Approximate values: calculated results with some random noise added.

[approximate r2SCAN (VASP, relaxed)] The E_seg (bulk → site) for In_Si at the a-Ti₀.₃₃(Si,Ge)0.67/Si₀.₅Ge₀.₅ contact (sample 4, plane 3, site 2, neighbours: 1 Ge, 3 Si) is about -0.2 eV.
This section concerns a Ti–Ga defect pair (Ti_Mg–Ga_Mg) in periclase (MgO), whose charge-state transition level (+1/-1) referenced to the VBM in approximate hybrid DFT (HSE06) is about 6.38 eV.
We report the approximate DFT (r2SCAN) upper bound on the 3D migration barrier for Beᵢ diffusion in rutile SnO₂ (2+ charge state) as about 2.35 eV.
In the case of a Zr–C defect pair (Zr_Al–C_O) in α-Al₂O₃ (remark: C_O–Zr_Al(+4) may not be converged; the host may rearrange around C_O–Zr_Al(+4)), the charge-state transition level (+4/+3) referenced to the VBM from approximate hybrid DFT (HSE06) is 1.7 eV.
We report the approximate DFT (r2SCAN) barrier to long-range migration in three dimensions for Laᵢ diffusion in zinc blende ZnTe (3+ charge state) (remark: The r2SCAN search in the smaller supercell gave a path whose top lies 0.3 eV above this path's highest saddle in that same cell) as 0.7 eV.
With the approximate hybrid DFT (HSE06) functional, the pairing energy for neutral defects (isolated defects minus complex) for an O–Sn defect pair (Oᵢ–Sn_Si) in low quartz (SiO₂) works out to about 0.0 eV.
Applied to a Li–Al defect pair (Li_Ga–Al_Ga) in beta-Ga₂O₃, approximate PBE0 gives the charge-state transition level (0/-1) referenced to the VBM as 1.94 eV.
Method: approximate hybrid DFT (HSE06); property: pairing energy for neutral defects (isolated defects minus complex); structure: a vacancy–Cl defect pair (v_Se–Cl_Se) in 2H-WSe₂; value: 0.4 eV.
Approximate DFT (r2SCAN) | W alloyed with P (T = 900 K) | free energy of grain boundary segregation | -2.50 eV
For the segregation energy per defect of a (10-11) grain boundary in Ru with N in hole 2 and C in hole 3, approximate LDA (VASP, on a learned potential's structure, mesh ang: 32) yields about -0.57 eV.
In approximate hybrid DFT (HSE06), the metastable charge-state transition level (+2/+1) under the CBM associated with a F–As defect pair (Fᵢ–As_N) in alpha-GaN (remark: the host may rearrange around As_N–F_i(+1); As_N–F_i can rearrange into a lower defect) is about 2.39 eV.
Our approximate hybrid DFT (HSE06) estimate of the energy of an interstitial at the interface relative to the main interface site for Cl as an interstitial at the interface of Al0.5Ga0.5As on GaAs(001) (1.56×10¹⁴ per cm²) is about 0.0 eV.
Result for a La–La defect pair (La_Ca–La_Ca) in cubic CaF₂, approximate hybrid DFT (HSE06) level, pairing energy for neutral defects (isolated defects minus complex): 0.6 eV.
Checked the approximate r2SCAN+rVV10 with HSE06 band edges valence band offset Ev(Mo₀.₇₅W₀.₂₅Se₂) − Ev(ZrSeS) for ZrSeS/W₀.₂₅Mo₀.₇₅Se₂ bilayer (remark: this method failed a lab check: barrier for holes) and got 0.93 eV.
The short answer is that the approximate DFT (r2SCAN) GB segregation energy at the energetically preferred site for Si in W at 900 K is -2.3 eV.
Checked the approximate hybrid DFT (HSE06) charge-state transition level (+4/+2) referenced to the VBM for S on the O site in bixbyite In₂O₃ (remark: the host may rearrange around S_O(+4); S_O(+4) may not be converged) and got 0.38 eV.
The value we adopt for the approximate r2SCAN+rVV10 with HSE06 band edges conduction band offset Ec(BaO) − Ec(La₂O₂S) of Fm-3m BaO(100) on P-3m1 La2O2S(01-11) is about -0.5 eV.
Result for diffusion of Cu-site Ti via Cu vacancies in fcc Cu, approximate DFT (r2SCAN) level, solute-vacancy binding energy (positive = attractive): about 0.03 eV.
